Estimated by a model fitted to DFT

crystal, space group, case, method, migration barrier [eV]
β-Ga2O3, -, "Co hopping between interstitial positions, q=0", ML-estimated HSE, 0.14
wurtzite BeO, -, "Vac_O-mediated Cl_O diffusion, q=+1", ML-r²SCAN, 5.67
zinc blende ZnS, -, "Vac_S-mediated N_S diffusion, q=-1", estimated r²SCAN, 2.72
ordered zinc blende InGaAs2, -, "Sn hopping between interstitial positions, q=+4", ML-predicted r²SCAN, 1.5
Si, -, "Vac_Si-mediated As_Si diffusion, q=-2", estimated r²SCAN, 1.18
zinc blende BAs, -, "Ge hopping between interstitial positions, q=+2", surrogate HSE, 2.17
MgO, Fm-3m, "I migration by the vacancy mechanism, rock-salt, on O's site, paired with a vacancy of O, charge -1", ML-predicted HSE, 5
SiC, P63mc, "Mg migration by the vacancy mechanism, 4H, on Si's site, paired with a vacancy of Si, charge -3", surrogate r²SCAN, 3.32
rhombohedral LiTaO3, -, "Ge hopping between interstitial positions, q=0", ML-predicted r²SCAN, 0.77
fluorite-type CaF2, -, "Co hopping between interstitial positions, q=0", ML-estimated HSE, 0.97
Ge, -, "Sb hopping between interstitial positions, q=+2", surrogate r²SCAN, 1.19
diamond-cubic C, -, "W hopping between interstitial positions, q=+2", ML-HSE, 3.8
AlAs, -, "La hopping between interstitial positions, q=+1", estimated HSE, 1.62
rhombohedral LaAlO3, -, "S hopping between interstitial positions, q=0", ML-HSE, 1.32
α-quartz SiO2, -, "Pt hopping between interstitial positions, q=+1", ML-predicted r²SCAN, 0.6
GaP, -, "Cu hopping between interstitial positions, q=+2", estimated r²SCAN, 0.58
GeO2, P42/mnm, "Y migration by the interstitial mechanism, rutile, charge +3", estimated r²SCAN, 1.03
Ag, Fm-3m, "S migration by the vacancy mechanism, fcc, on Ag's site, paired with a vacancy of Ag", ML-estimated r²SCAN, 0.47
rutile SnO2, -, "Ta hopping between interstitial positions, q=+4", ML-r²SCAN, 1.26
YF3, Pnma, "Zr migration by the interstitial mechanism, orthorhombic, charge +2", ML-estimated r²SCAN, 1.72
TiO2, I41/amd, "Mn migration by the interstitial mechanism, anatase, charge +4", ML-predicted r²SCAN, 1.21
AlN, P63mc, "Mn migration by the interstitial mechanism, wurtzite, charge +1", ML-estimated r²SCAN, 2.65
Sc2O3, Ia-3, "Zr migration by the interstitial mechanism, bixbyite, charge +4", ML-r²SCAN, 2.26
ZnO, -, "P hopping between interstitial positions, q=-1", ML-estimated r²SCAN, 1.14
ordered ferroelectric HfZrO4, -, "Au hopping between interstitial positions, q=+2", ML-predicted r²SCAN, 1.69
HfO2, Pca21, "Fe migration by the vacancy mechanism, polar orthorhombic, on Hf's site, paired with a vacancy of Hf, charge 0", ML-predicted r²SCAN, 2.87
bixbyite In2O3, -, "Co hopping between interstitial positions, q=+1", estimated r²SCAN, 0.82
monoclinic ZrO2, -, "As hopping between interstitial positions, q=+3", estimated HSE, 3.01
rock salt TaC, -, Vac_Ta-mediated Ag_Ta diffusion, ML-r²SCAN, 4.17
CdTe, F-43m, "W migration by the interstitial mechanism, zinc-blende, charge +2", surrogate r²SCAN, 0.91
β-Si3N4, -, "Ti hopping between interstitial positions, q=0", ML-estimated r²SCAN, 0.62
corundum Al2O3, -, "Au hopping between interstitial positions, q=+3", estimated HSE, 2.83